# ML estimates for materials that may not exist (not first-principles results)

When Fm-3m TiN(100) on R-3m KErTe2(10-11) is calculated with ML-r2SCAN+rVV10, the interfacial dipole is -0.15 eV.
We ran ML-r2SCAN+rVV10 on R-3m RbSmS2(10-14) on Fd-3m MgAl2O4(110) and found that its interfacial dipole is -0.63 eV.
When Fm-3m ScS(100)/Pnma CsPbBr3(010) is calculated with ML-r2SCAN+rVV10, the interfacial dipole is -1.32 eV.
When Fm-3m LiF(100)/Pnma MoO3(100) is calculated with ML-r2SCAN+rVV10, the interfacial dipole is -0.22 eV.
When Pm-3m TmIn3(110)/P2_1/m PbTi3O7(100) is calculated with ML-r2SCAN+rVV10, the interfacial dipole is 0.35 eV.
When P6_3/mmc Pt2B(0001)/P-3m1 Ba5Nb4O15(0001) is calculated with ML-r2SCAN+rVV10, the interfacial dipole is 2.86 eV.
We ran ML-r2SCAN+rVV10 on Pnma YF3(010)/Fd-3m C(111) and found that its interfacial dipole is -0.02 eV.
We ran ML-r2SCAN+rVV10 on Pbam Pb3O4(110) on F-43m BP(111)B and found that its interfacial dipole is -1.12 eV.
We ran ML-r2SCAN+rVV10 on P6_3/mmc WS2(0001)/P4_2/mnm TiO2(100) and found that its interfacial dipole is -0.28 eV.
We ran ML-r2SCAN+rVV10 on Fd-3m MgSc2S4(110) on Cmcm InVO4(112) and found that its interfacial dipole is -0.26 eV.
When P6_3/mmc Be(0001)/Immm CsS(011) is calculated with ML-r2SCAN+rVV10, the interfacial dipole is 2.20 eV.
We ran ML-r2SCAN+rVV10 on Cmc2_1 Si2N2O(100)/P6_3/mmc GaS(0001) and found that its interfacial dipole is 2.11 eV.
When F-43m LiZnN(110) on Ama2 Sr2SnS4(100) is calculated with ML-r2SCAN+rVV10, the interfacial dipole is 0.89 eV.
When P6_3mc ZnO(10-10)/P6_3/mmc K3Bi(0001) is calculated with ML-r2SCAN+rVV10, the interfacial dipole is 2.45 eV.
When Fm-3m Ni(100)/P4/nmm WO3(001) is calculated with ML-r2SCAN+rVV10, the interfacial dipole is -1.04 eV.
We ran ML-r2SCAN+rVV10 on Fm-3m PbS(100) on Im-3 IrP3(100) and found that its interfacial dipole is -1.20 eV.